- orthorhombic LiBe4P3 [Cmcm], Be and P on each other's sites, charge: 0: ML-r2SCAN+rVV10 energy to exchange two nearby atoms 3.5 eV
- (010) orthorhombic ordered Pd3Ga0.5Al0.5 surface [Cmmm]: ML-r²SCAN work function 4.7 eV